Estimated by a model fitted to DFT

{"formula": "CdTe", "sg": "F-43m", "case": "+2 state of S(Te) diffusing via V(Te), zinc-blende", "xc": "ML-estimated HSE06", "migration enthalpy [eV]": 1.17}
{"formula": "ZrSiO4", "sg": "I41/amd", "case": "interstitial Sn diffusion, zircon-type, charge 0", "xc": "estimated HSE06", "energy barrier for diffusion (excluding formation) [eV]": 0.4}
{"formula": "Si", "sg": "Fd-3m", "case": "Mn(i) in charge state +2, diamond-cubic", "xc": "estimated r2SCAN", "migration enthalpy [eV]": 0.84}
{"formula": "BeO", "sg": "P63mc", "case": "interstitially diffusing N [+3], wurtzite", "xc": "ML-estimated r2SCAN", "migration barrier [eV]": 2.24}
{"formula": "wurtzite ZnO", "case": "Fe_Zn with a neighbouring V_Zn in the +1 charge state", "xc": "ML-HSE06", "migration barrier [eV]": 1.55}
{"formula": "germanium", "case": "Fe atom at an interstitial site with charge +2", "xc": "ML-r2SCAN", "kinetic barrier to long-range diffusion [eV]": 0.45}
{"formula": "LiTaO3", "sg": "R3c", "case": "+2 state of S_O–V_O pair, rhombohedral", "xc": "ML-r2SCAN", "hopping barrier for long-range diffusion [eV]": 2.03}
{"formula": "zinc-blende InP", "case": "Cr atom at an interstitial site, q = +3", "xc": "ML-predicted r2SCAN", "diffusion barrier [eV]": 1.48}
{"formula": "SiC", "case": "vacancy-assisted Fe on C sites (with V_C) in charge state -2, 4H", "xc": "ML-HSE06", "activation energy for migration [eV]": 4.27}
{"formula": "TiN", "case": "Lu_Ti–V_Ti complex, rock-salt", "xc": "ML-estimated r2SCAN", "energy barrier for diffusion (excluding formation) [eV]": 4.41}
{"formula": "AlAs", "sg": "F-43m", "case": "Sb migration by the interstitial mechanism, zinc-blende, charge -1", "xc": "ML-r2SCAN", "long-range migration barrier [eV]": 0.89}
{"formula": "C", "case": "-1 state of Al interstitial, diamond-cubic", "xc": "estimated r2SCAN", "rate-limiting migration barrier [eV]": 3.18}